1. trigonal C3Zn2Sb2(0001) surface (P-3m1): ML-DFT (r2SCAN) surface energy σ 0.1 J/m2
2. rhombohedral WRh4MoNb3N2O6(0001) surface (R3m): ML-DFT (r2SCAN) surface energy σ 0.8 J/m2